Estimates, from a fitted model

Columns: ML-estimated band gap [electron volts]; ML-estimated Young's modulus E [GPa]; ML-estimated formation energy [eV/atom]
Si0.95KLaSn0.05S4 is 3.67, 37.4, -1.7
MnBa2P2Se8 is 2.26, 34.9, -1.0
Sc2Se3 is 1.52, 82, -1.9
Ba1.5Sr0.5CaB2O6 is 5.87, 93, -3.2
NiRb1.5Ag0.5O2 is 1.84, 34.9, -1.2
Ag0.118Cu0.472Ga0.575Ge0.42S2 is 2.46, 72, -0.64
Ag2Cd3S4 is 1.77, 44.8, -0.52
IrSi3As2.8Sn0.2 is 1.14, 173, -0.38